| Formula | Space group | System | Functional | Frequency at which the normalised accumulated lattice thermal conductivity reaches 90% [cm⁻¹] |
|---|---|---|---|---|
| ZrSnN2O8 | Cm | temp. 300 K | ML-r2SCAN+rVV10 | 251 |
| K6Cd3Te4S11 | Pnma | temp. 300 K | ML-r2SCAN+rVV10 | 70 |